ML-r2SCAN with HSE06 band edges gives Pb on Zr's site in Pb4ZrMo3Se12 in I4mm (in the growth that favours it most) (remark: further charges may be stable) a defect formation energy E^f for a mid-gap Fermi level of 0.63 eV. ML-r2SCAN meta-GGA gives Sr3Al12Si2Sb2Rh13 in P4mm a K0 of 89 GPa. ML-r2SCAN meta-GGA gives CaPuPd6F18 in Cc a heat of formation of -2.19 eV per atom. ML-r2SCAN+rVV10 gives a R-3m KNdS2(0001)/P6_3/mmc BN(0001) junction (remark: this method failed a lab check) a work of separation per unit area of 0.20 J/m^2. ML-r2SCAN+U gives Li2BiTaO6(0 1 0) in Pc (from the bulk band edges) a valence band maximum below the vacuum level of 7.74 eV. ML-r2SCAN+rVV10 gives Cu3Au(111) on SrMoO3(110) (cubic perovskite structure) (remark: this method failed a lab check) an interface separation energy of 1.42 J/m^2. ML-DD-RSH-CAM predicts that an O vacancy (Vac_O) in LuVO4 in I4_1/amd (remark: further charges may be stable) has a trap level Et − Ev (+/0) of 4.62 eV. ML-r2SCAN+rVV10 with HSE06 band edges predicts that interstitial H (H_i) in In2Ta3Cl9 in C2/m (Δμ at the growth limit of lowest defect ΔHf) (remark: further charges may be stable) has a defect formation energy E^f for a mid-gap Fermi level of 1.19 eV. ML-r2SCAN meta-GGA gives 32.8Ta2O5–23.4La2O3–43.8MgO glass (mol%) (remark: a learned potential made the glass) a total dielectric constant (electronic + ionic) of 19.1. ML-DD-RSH-CAM gives Al on Ti's site in Ba2TiS4 in Pnma (remark: further charges may be stable) a trap level Et − Ev (+/0) of 0.71 eV. an ML model of a dielectric-dependent hybrid + spin-orbit coupling gives PbZr0.25Ti0.75O3/LaAl0.5Sc0.5O3 on Ba0.5Pb0.5TiO3(001) (remark: this method failed a lab check) a valence band lineup (PbZr0.25Ti0.75O3 measured from LaAl0.5Sc0.5O3) of 1.04 eV. ML-r2SCAN+rVV10 with HSE06 band edges gives Ag(111)/Nb2O5(111) a φBn of 0.53 eV. ML-r2SCAN meta-GGA gives the (113) surface of ScAu3Pd4 in P4/mmm a vacuum work function of 4.74 eV. ML-HSE06 hybrid DFT gives Ba8Be3Zn9Se5S15 in P-1 an ion-clamped dielectric constant of 5.12. ML-r2SCAN meta-GGA gives YIrGa6(0 0 1) in P4/mmm a vacuum work function of 3.92 eV. ML-r2SCAN+rVV10 predicts that a Cmcm InI(111)/F-43m LiAlGe(110) junction (remark: this method failed a lab check) has a work of separation per unit area of 0.72 J/m^2.